## hexagonal Al4Ge2Y3 (P-62m)
ML-r2SCAN results
plasmonic figure of merit −ε′/ε″ at 633 nm: 0.03

## cubic Cs2InS24Ta5V10 (F-43m)
ML-r2SCAN results
plasmonic figure of merit −ε′/ε″ at 633 nm: 0.00

## orthorhombic AsGa2S3 (Immm)
ML-r2SCAN+rVV10 results
plasmonic figure of merit −ε′/ε″ at 633 nm: 0.01

## Ba4LaMg6Ag8Sn2 (Pmmm)
ML-r2SCAN results
plasmonic figure of merit −ε′/ε″ at 633 nm: 0.58

## tetragonal Hf3Si9Tm2 (P4/m)
ML-r2SCAN results
plasmonic figure of merit −ε′/ε″ at 633 nm: 0.04

## trigonal PPd3S6Y6 (P-31m)
ML-r2SCAN results
plasmonic figure of merit −ε′/ε″ at 633 nm: 0.00

## monoclinic AlIrPt9Zr3 (C2/m)
ML-r2SCAN results
plasmonic figure of merit −ε′/ε″ at 633 nm: 0.00

## tetragonal CoIn8 (P4/nbm)
ML-r2SCAN results
plasmonic figure of merit −ε′/ε″ at 633 nm: 0.92

## orthorhombic PtVY (Cmcm)
ML-r2SCAN results
plasmonic figure of merit −ε′/ε″ at 633 nm: 0.10

## cubic Co6Ga2Y3 (Im-3m)
ML-r2SCAN results
plasmonic figure of merit −ε′/ε″ at 633 nm: 0.23

## orthorhombic Pd6Sr5Ta (Immm)
ML-r2SCAN results
plasmonic figure of merit −ε′/ε″ at 633 nm: 0.42

## RuAuSc (P4/nmm)
ML-r2SCAN results
plasmonic figure of merit −ε′/ε″ at 633 nm: 0.02